a-Al₀.₆₄Y₀.₂₂Si₀.₁₄O₀.₄₁N₀.₇₇ by ML-r²SCAN (remark: a learned potential made the glass) -> static relative permittivity 12.4
HfLuAs(112̄1) slab (P6̄2m, hexagonal) by ML-RPBE -> *CO adsorption energy ΔE from RPBE -2.68 eV
GeO (P4/nmm, tetragonal), v_{O}⁰ defect, O-rich by ML-r2SCAN+rVV10 -> E_form 4.28 eV
Ca₆PtGa₅(100) slab (Immm, orthorhombic) by an ML model of the study of adsorption in HSE06+D4 (starting from r2SCAN+rVV10's structures) -> ΔE_ads of S (HSE06-D4) -2.78 eV
MgIn₂O₄(101̄7) slab (R3m, rhombohedral), from the bulk band edges by ML-HSE06 -> VBM depth below vacuum 6.95 eV
hexagonal GaN(101̄0) covered by CsCl-type TbZn(111) by ML-r2SCAN+rVV10 (remark: this method failed a lab check) -> work of separation W_sep 2.68 J m⁻²
Y₄Co₃Ge₃B₃ (P3m1, trigonal) by ML-r²SCAN -> bulk elastic modulus 113 GPa
cubic SrF₂(110)/C-type Dy₂O₃(110) interface by ML-r2SCAN+rVV10 with HSE06 band edges (remark: 4f levels left out) -> valence-band offset (film minus the substrate) -3.09 eV
BaTi₄VSe₁₃ (P3̄, trigonal) by ML-HSE06 -> predicted band gap 0.09 eV
ThCrSiN (P4/nmm, tetragonal), N vacancy diffusion, path: the easiest by ML-r2SCAN on a learned potential's paths -> barrier height for migration 1.96 eV
RaPd₂SiP (P4/nmm, tetragonal) by ML-r²SCAN -> plasma energy ħω_p 4.30 eV
Er2Mg3Ru (P4/mmm), Mg and Er on each other's sites, charge: 0 by ML-r²SCAN -> site-exchange energy for two neighboring atoms 1.07 eV
YAg on ZnS(110) by ML-r²SCAN -> interface energy per unit area -2.07 J m⁻²
NaEu₂(CN₂)I₃ (Fd3̄m, cubic) by ML-r²SCAN (remark: without LO-TO splitting) -> highest phonon wavenumber at q = 0 (without LO–TO splitting) 2007 cm^-1
a-MgO–Al₂O₃–SiO₂ (70.7 mol% MgO, 19.8 mol% Al₂O₃, 9.6 mol% SiO₂) by ML-HSE06 (remark: a learned potential made the glass) -> predicted E_gap (incl. tail states) 4.72 eV
cubic ZnSe(110) covered by orthorhombic CaH₂(011) by ML-r2SCAN+rVV10 (remark: this method failed a lab check) -> work of separation W_sep 1.07 J m⁻²
MgAl₂GeN₄ (I4̄2m, tetragonal), Kᵢ defect by an ML model of the study of a defect (r2SCAN, against HSE06's band edges, with one trapped carrier's self-interaction removed) (remark: further charges may be stable) -> defect formation energy at mid-gap under the most favorable growth conditions 8.37 eV
MgAl2As2Se2 (P-43m), (210) surface, from the bulk band edges by ML-r²SCAN -> VBM depth below vacuum 5.67 eV
Cs₂YInF₆(210) slab (Fm3̄m, cubic) by ML-r²SCAN -> VBM depth below vacuum 4.75 eV
Pt(111) on Ca-ended CaTiO3(010) (orthorhombic perovskite structure) by ML-r2SCAN+rVV10 with HSE06 band edges -> barrier height ΦBn 1.74 eV
HfIr₃ on InP(001) by ML-r2SCAN with HSE06 band edges (remark: this method failed a lab check) -> barrier height ΦBn 0.39 eV
MgCdTe₂ (Pmn2₁, orthorhombic), Ni_{Mg} defect by ML-r2SCAN+rVV10 with HSE06 band edges (remark: further charges may be stable) -> (0/-) CTL above the VBM 1.48 eV
Ba₂Lu(GaO₃)₂Cl (P2₁/m, monoclinic) by ML-r²SCAN -> static εr 13.6
Ba₃SbN (P6₃/mmc, hexagonal), C_{N} defect by ML-HSE06 (remark: further charges may be stable) -> (+/0) CTL above the VBM 0.40 eV